Machine-learning estimates, not calculations

| Compound | Symmetry | Case | Method | Remark | Result |
|---|---|---|---|---|---|
| polar orthorhombic hafnium oxide | Pca21 | Ba_Hf-N_i | ML-estimated hybrid DFT (HSE06) | shallow levels aren't counted | (0/-1) level relative to the valence band maximum 2.27 eV |
| monoclinic ZrO2 | P21/c | Zn on Zr's site next to interstitial H | estimated hybrid DFT (HSE06) | shallow levels aren't counted | (+2/+1) level relative to the valence band maximum 0.24 eV |